A fitted model's guesses for materials that may not exist.

[an ML model of a dielectric-dependent hybrid+SOC] BaTiO3/NaTa0.5Sb0.5O3 on SrTiO3(001) (remark: this method failed a lab check): ΔEv (BaTiO3 relative to NaTa0.5Sb0.5O3) = 1.01 eV
[ML-r²SCAN+rVV10 with HSE06 band edges] Cu (110)/1L-MoSi2N4 junction (remark: this method failed a lab check): Schottky barrier Φn = 0.00 eV
[ML-r²SCAN] monoclinic RbCr3Hg7Bi14S31 (C2/m): bulk modulus K = 35.5 GPa
[ML-r²SCAN+rVV10 with HSE06 band edges] K3Sb (0001) [P63/mmc] grown on CuGaS2 (110) [I-42d]: ΔEv (K3Sb relative to CuGaS2) = 1.46 eV
[ML-r²SCAN] cubic Nb24V36Ni3Au2 (111) (Pm-3n): work function φ = 3.90 eV
[ML-r²SCAN+rVV10] Ti (0001) on Mo2C (101) (ζ-Fe2N structure) (remark: this method failed a lab check): interfacial work of separation = 5.29 J/m2
[ML-r²SCAN+rVV10] amorphous Ge29Te42Se29 (remark: a learned potential made the glass): elastic modulus (E) = 18.6 GPa
[ML-r²SCAN] NZrSn2 (Pmmm), (001) surface: work function φ = 4.41 eV
[ML-r²SCAN+rVV10 with HSE06 band edges] Ia-3 Sc2O3(100) on P63/mmc WSe2(0001): ΔEv (Sc2O3 relative to WSe2) = -1.65 eV
[ML-r²SCAN+rVV10] I4/mmm In(101) on P21/c Ca3WO6(010), fit 2 (remark: this method failed a lab check): interfacial work of separation = 0.70 J/m2
[ML-r²SCAN with HSE06 band edges] trigonal Bi(NO3)3 (P31), point defect Br_O, growth conditions giving the lowest defect formation energy (remark: further charges may be stable): formation energy with the Fermi level at midgap = 2.35 eV
[ML-r²SCAN+rVV10 with HSE06 band edges] monoclinic Ca3Cd(O2)4 (P2), point defect V_Cd, growth conditions giving the lowest defect formation energy (remark: further charges may be stable): formation energy with the Fermi level at midgap = 0.27 eV
[ML-r²SCAN+rVV10] a-HfO2–TiO2–SrO (85 mol% HfO2, 9 mol% TiO2, 6 mol% SrO) (remark: a learned potential made the glass): ΔE_form = -3.69 eV per atom
[ML-r²SCAN] rhombohedral SrTi(BO3)2 (01-12) (R-3): ionization energy = 7.38 eV
[ML-r²SCAN] cubic Sr4Zn6SnPt (Fm-3): shear modulus G = 25.4 GPa
[ML-r²SCAN+rVV10 with HSE06 band edges] Zn (10-10)/1L-antimonene junction (remark: this method failed a lab check): Schottky barrier Φn = 0.79 eV
[ML-r²SCAN+rVV10] triclinic CsPdH2Cl8 (P-1): predicted Eg = 0.51 eV
[ML-r²SCAN with HSE06 band edges] NbPd3 on top of diamond (111) (remark: this method failed a lab check): Schottky barrier Φn = 4.12 eV
[ML-r²SCAN] orthorhombic BaMg2O3 (112) (Immm): surface energy = 1.08 J/m2
[ML-r²SCAN] tetragonal NbV4Fe5 (P4/mmm), V–Fe exchange defect, charge: 0: formation energy of a close antisite pair = 0.09 eV
[ML-r²SCAN] monoclinic La2FeInO6 (010) (P21/c), from the bulk band edges: ionization energy = 5.74 eV
[an ML model of a dielectric-dependent hybrid+SOC] PbSnO3/PbZrO3 interface, (001) orientation, at the in-plane lattice constant of SrTiO3 (remark: this method failed a lab check): ΔEv (PbSnO3 relative to PbZrO3) = -0.32 eV
[ML-r²SCAN+rVV10] cubic K2Pb2Te3 (I213): static relative permittivity = 23.2
[ML-r²SCAN+rVV10] Ni (111) on Ta2C (0001) (anti-CdI2 structure) (remark: this method failed a lab check): interfacial work of separation = 5.60 J/m2
[ML-r²SCAN] orthorhombic Sc3Mn2Si3 (Cmcm): room-temperature resistivity = 112 μΩ·cm
[ML-r²SCAN+rVV10] Ag7Ge3S7 (P-1): predicted Eg = 0.06 eV
[ML-r²SCAN+rVV10] LuMg (110) [Pm-3m]/ZrO2 (100) [Pca21] interface (remark: this method failed a lab check): interfacial work of separation = 2.44 J/m2
[ML-r²SCAN+rVV10] SrAg5 (10-10) [P6/mmm]/Ta2N (10-10) [P-31m] interface (remark: this method failed a lab check): interfacial work of separation = 2.49 J/m2
[ML-r²SCAN on a learned potential's paths] W5As4 (I4/m), W migration by the interstitial mechanism, path: the easiest: activation barrier for hopping = 0.98 eV
[an ML model of a learned potential] a-Ga10Ge3As29Se31S27 (at.%): specific mass = 3.85 g/cc
[ML-r²SCAN with HSE06 band edges] B (R-3m), interstitial H, in the growth that favours it most (remark: further charges may be stable): formation energy with the Fermi level at midgap = 2.44 eV
[ML-r²SCAN] Hf (P63/mmc), dilute Al solute: solution energy E_sol (elemental solute reference) = -0.63 eV